Surrogate-model predictions

[surrogate HSE06] litharge-type SnO, K_Sn-Sc_Sn complex (remark: shallow levels aren't counted): (0/-2) level measured from the valence band maximum = 0.57 eV